intermetallic U$_{2}$Ag$_{6}$Pt$_{3}$Au$_{31}$ in Pmma by ML-DFT (r2SCAN) -> plasma frequency 3.74 eV
monolayer GaTe on HfSiS by ML-r2SCAN+rVV10 with HSE06 band edges (remark: this method failed a lab check) -> barrier height Φ$_{Bn}$ 1.14 eV
Be$_{2}$TeSe in Pna2$_{1}$, (320) facet by ML-r2SCAN+rVV10 -> ionization potential (IP) 5.90 eV
VNi$_{2}$Ga on 6H-SiC(000-1) by ML-r2SCAN with HSE06 band edges (remark: this method failed a lab check) -> barrier height Φ$_{Bn}$ 1.06 eV
K2Ti4O9 in P21/m, (112) surface by ML-r2SCAN+U -> ionization potential (IP) 6.09 eV
copper molybdenum selenide (Cu$_{2}$MoSe$_{4}$) in P-42m by ML-r2SCAN+rVV10 -> electron effective mass m* 1.31 mₑ
intermetallic ZrRu$_{2}$Zn in P4/mmm, (001) facet by ML-DFT (r2SCAN) -> work function φ 4.10 eV
a-Sr$_{0.4}$Si$_{0.4}$Al$_{0.2}$O$_{1.5}$ by ML-DFT (r2SCAN) (remark: a learned potential made the glass) -> formation energy per atom -3.17 eV/atom